According to ML-r²SCAN+rVV10, amorphous Hf80Sr20 oxynitride with 50% N (remark: a learned potential made the glass) has a Young's modulus of 126 GPa.